formula & space group & theory & predicted energy band gap [eV] \\
\hline
Ga3NbCs2Se5O3 & Cc & ML-DD-r2SCANH with spin-orbit coupling & 3.90 \\
TlCrBr3Cl3 & R3m & ML-DFT-HSE06 & 1.85 \\
K2Be(SO4)2·6H2O & P2_1/c & ML-DFT-HSE06 & 7.32 \\
V3Ba3K2CsO12 & P-1 & ML-HSEsol & 5.42 \\
NbTaMgO6 & P3_221 & an ML model of an optimally tuned hybrid with spin-orbit coupling & 5.32 \\
SnIn12Ge11Se36 & P3m1 & ML-HSE06+D3 & 0.82 \\
La2O3 & C2 & ML-GW (G₀W₀@r2SCAN) & 5.38 \\
Tc4Ta18Nb3Se47 & Cm & ML-DFT-HSE06 & 0.00 \\
Zn2BiO4 & C2 & ML-DFT-HSE06 & 1.13 \\
CuCo4Nb3Ti2Si3Ge5 & C2 & ML-DFT-HSE06 & 0.95 \\
GaBa2TeS5 & Cmc2_1 & ML-DFT-HSE06 & 0.00 \\
ScBaNaBr6 & P-31c & ML-DD-r2SCANH with spin-orbit coupling & 6.38 \\
RhCoRbS3 & P2_1/m & ML-DFT-HSE06 & 2.10 \\
Sn18Sb3Te14S & P-42m & ML-DFT-HSE06 & 0.00 \\
HfNCl & P1 & ML-DD-r2SCANH with spin-orbit coupling & 4.13 \\
In16TiSe40Mo7 & P1 & ML-DFT-HSE06 & 0.98 \\
Pb4S7O & Pmmn & ML-DFT-HSE06 & 1.33 \\
GaYCaO4 & Pnma & ML-HSE06 with spin-orbit coupling & 5.31 \\
VInBaO5 & C2/c & ML-DFT-HSE06 & 4.06 \\
SnAgNaS3 & Cc & ML-evGW0 & 2.49 \\
CdSbSe2Cl & P2_1/m & ML-HSE06+D3 & 1.82 \\
La5CuTe8 & F-43m & ML-DFT-HSE06 & 1.85 \\
Ti3Ba2SiO10 & P2_1 & ML-DD-r2SCANH with spin-orbit coupling & 5.11 \\
CaAl3AsC4 & I4/m & ML-DFT-HSE06 & 1.64 \\